crystal  space group  system  theory  remark  result
Sr2SiO4  No. 70  -  ML-r²SCAN  -  electron effective mass 0.47 m0
MgRh3  No. 63  -  ML-r²SCAN  -  plasma frequency 4.24 eV
C5H5AgClN3O3  P21212  -  ML-r2SCAN+rVV10  -  valence-band hole effective mass 8.2 m0
La3In/CdTe(110) interface  -  -  ML-r²SCAN  -  specific interfacial energy -2.09 J/m^2
Be6La2P3N11  No. 36  -  ML-HSE06+D3  -  formation energy per atom -1.26 eV atom⁻¹
PbHf0.75Sn0.25O3/SrHf0.25Ti0.75O3 on BaSn0.5Ge0.5O3(001)  -  -  an ML model of a dielectric-dependent hybrid + SOC  this method failed a lab check  conduction band offset (SrHf0.25Ti0.75O3 relative to PbHf0.75Sn0.25O3) -0.29 eV
Li2HgSnSe4  I-42m  -  ML-r²SCAN  -  average LTC at 300 K excluding isotope scattering, from r2SCAN Boltzmann transport calculations 1.87 W/mK
amorphous C2O3 on Ge  -  -  ML-r2SCAN with hybrid band edges  a learned potential made the glass; this method failed a lab check  conduction-edge offset (C2O3 minus Ge) 3.83 eV
LiLaCaTe2P  No. 63  -  ML-HSE06  -  estimated E_g 0.00 eV
ordered Ga0.25Al0.75N  No. 156  -  ML-HSEsol  -  estimated E_g 4.78 eV
In2Te3O12  No. 60  H_{i} defect  an ML model of the study of a defect (r2SCAN, against HSE06's band edges)  further charges may be stable  defect formation energy (DFE) with E_F at the center of the band gap, under defect-favoring growth conditions -0.44 eV
(010)-oriented Ti6AsN4 surface  No. 63  -  ML-r²SCAN  -  γ_surf 1.90 J/m^2
(100)-oriented Y8Re4Si3Ru surface  No. 29  -  ML-r²SCAN  -  γ_surf 1.37 J/m^2
bilayer TaSe2Br2  -  -  ML-r2SCAN+rVV10  this method failed a lab check  reversible work of separation per unit interface area 0.231 J/m^2
BeZnCu2S2Se2  No. 187  -  ML-r2SCAN+rVV10  without LO-TO splitting  ω_max(Γ) 537 cm^-1
Zr2La2O5Se2  No. 139  -  ML-r²SCAN  -  ε_∞ 5.39
Mn4SrO8  No. 139  -  ML-r²SCAN  -  orientation-averaged linear expansion coefficient α(300 K) 7.8 ppm/°C
RuAl(110)–In2O3(0001) (corundum type) interface  -  -  ML-r2SCAN+rVV10 with HSE06 band edges  -  n-type Schottky barrier height -0.53 eV
In0.625Al0.375As0.8125P0.1875/In0.625Ga0.375As0.4375P0.5625 on InP(001)  -  -  ML-HSE06 + SOC  this method failed a lab check  conduction band offset (In0.625Ga0.375As0.4375P0.5625 relative to In0.625Al0.375As0.8125P0.1875) -0.23 eV
MoWSe2S2  No. 187  Ta_{W} defect  ML-r2SCAN+rVV10 with HSE06 band edges  further charges may be stable  transition level ε(0/-) measured from the VBM 0.06 eV
AlN/In0.25Al0.625Ga0.125N on Al0.625Ga0.375N(0001)  -  -  ML-HSE06 + SOC  this method failed a lab check  valence band offset (AlN relative to In0.25Al0.625Ga0.125N) -0.60 eV
Pd4In3Pu4Ho2Li2  No. 51  interchange of one In atom and one Li atom, charge: 0  ML-r²SCAN  -  formation energy of a close antisite pair 0.59 eV
GaN  P63mc  Pm on Ga's site  an ML model of the study of a defect (r2SCAN, against HSE06's band edges)  further charges may be stable  defect formation energy (DFE) with E_F at the center of the band gap, under defect-favoring growth conditions 2.08 eV
Sn3Y2P4  C2/m  -  ML-r²SCAN  -  formation energy per atom -0.70 eV atom⁻¹
(01-18)-oriented HgLi3Na3Cl8 surface  No. 166  -  ML-r2SCAN+rVV10  -  γ_surf 0.29 J/m^2
RhSbS  No. 31  -  ML-r²SCAN  -  high-frequency dielectric constant ε_∞ (r2SCAN) 19.1
non-crystalline Au6TaB3  -  -  ML-r²SCAN  a learned potential made the glass  per-atom formation energy 0.00 eV atom⁻¹
R-3m Bi2Te3(0001) on P21/m Bi2In4S9(001)  -  -  ML-r2SCAN+rVV10 with HSE06 band edges  -  valence band offset (Bi2Te3 relative to Bi2In4S9) 0.59 eV
SnSi3S8  P-4  -  ML-r2SCAN+rVV10, quasi-harmonic to first order  -  mean linear thermal expansion coefficient at 300 K from r2SCAN 9.7 ppm/°C
β-AlGaO3/β-Al0.25In0.25Ga1.5O3 heterostructure on β-Al0.5In0.25Ga1.25O3(−201)  -  -  an ML model of a dielectric-dependent hybrid + SOC  this method failed a lab check  valence band offset (β-AlGaO3 relative to β-Al0.25In0.25Ga1.5O3) -0.27 eV
SnO monolayer/NiTe2 interface  -  -  ML-r2SCAN+rVV10  -  ideal work of separation (unrelaxed) 0.26 J/m^2
fcc Zn  -  dilute-limit Ru incorporation  ML-r²SCAN  -  solution energy relative to the elemental solute -0.11 eV